Calculated results with some random noise added

| Crystal | Space group | Case | Method | Remark | Result |
|---|---|---|---|---|---|
| monoclinic HfO2 | P21/c | Sc on Hf's site next to W on Hf's site | approximate HSE06 hybrid DFT | - | acceptor level (0/−) above Ev 4.06 eV |
| sapphire (alumina) | - | C-Ti pair (C_Al–Ti_Al) | approximate HSE06 hybrid DFT | C_Al–Ti_Al(-3) has rearranged away from the named sites; C_Al–Ti_Al(-4) has rearranged away from the named sites; the host may rearrange around C_Al–Ti_Al(-4) | transition level (3−/4−) above Ev 6.6 eV |
| cubic boron nitride | - | C-vacancy pair (C_N–V_N) | approximate HSE06 hybrid DFT | C_N–v_N can rearrange into a lower defect | double acceptor level (−/2−) above Ev 5.45 eV |
| 4H-silicon carbide | P63mc | vanadium atom occupying a Si lattice site complexed with the C vacancy | approximate HSE06 hybrid DFT | - | acceptor level (0/−) above Ev 1.6 eV |
| diamond-cubic germanium | - | C-P pair (C_Ge–P_Ge) | approximate HSE06 hybrid DFT | - | donor level (+/0) above Ev 0.06 eV |
| wurtzite gallium nitride | - | Li-Zn pair (Li_Ga–Zn_Ga) | approximate HSE06 hybrid DFT | - | triple acceptor level (2−/3−) above Ev 1.69 eV |
| low quartz (silica) | - | C-F pair (C_Si–F_O) | approximate HSE06 hybrid DFT | - | acceptor level (0/−) above Ev 5.92 eV |
| zinc-blende gallium arsenide | F-43m | B-vacancy pair (B_Ga–V_Ga) | approximate HSE06 hybrid DFT | B_Ga–v_Ga can rearrange into a lower defect | double acceptor level (−/2−) above Ev 0.44 eV |
| wurtzite aluminum nitride | P63mc | C-vacancy pair (C_N–V_Al) | approximate HSE06 hybrid DFT | C_N–v_Al(+5) can rearrange into a lower defect; C_N–v_Al(+5) may not be converged; C_N–v_Al(+4) can rearrange into a lower defect; C_N–v_Al(+4) may not be converged; C_N–v_Al can rearrange into a lower defect | transition level (5+/4+) above Ev 0.6 eV |
| C-type scandium oxide | - | Si-Zr pair (Si_Sc–Zr_Sc) | approximate HSE06 hybrid DFT | - | double acceptor level (−/2−) above Ev 5.41 eV |
| cubic CaF2 (calcium fluoride) | Fm-3m | O atom occupying a F lattice site (O_F) | approximate HSE06 hybrid DFT | - | acceptor level (0/−) above Ev 4.5 eV |
| monoclinic HfZrO4 (HZO) | Pc | Si-W pair (Si_Hf–W_Hf), chemically ordered alloy | approximate HSE06 hybrid DFT | - | triple donor level (3+/2+) above Ev 0.56 eV |
| zinc-blende GaSb | F-43m | Ga on Sb's site next to Si on Sb's site | approximate HSE06 hybrid DFT | - | triple acceptor level (2−/3−) above Ev -0.02 eV |
| monoclinic zirconia | P21/c | Ti-vacancy pair (Ti_Zr–V_O) | approximate HSE06 hybrid DFT | - | double donor level (2+/+) above Ev 3.5 eV |
| zircon (ZrSiO4) | - | La-vacancy pair (La_Zr–V_O) | approximate HSE06 hybrid DFT | - | double acceptor level (−/2−) above Ev 6.39 eV |
| hexagonal La2O3 | P-3m1 | Ge on La's site next to Si on La's site | approximate HSE06 hybrid DFT | some electrons of Ge_La–Si_La(-4) may be the host's own; Ge_La–Si_La(-4) may not be converged; the host may rearrange around Ge_La–Si_La(-4) | transition level (2−/4−) above Ev 4.89 eV |
| beta-gallium oxide | - | F-Zn pair (F_O–Zn_Ga) | approximate HSE06 hybrid DFT | - | donor level (+/0) above Ev 0.41 eV |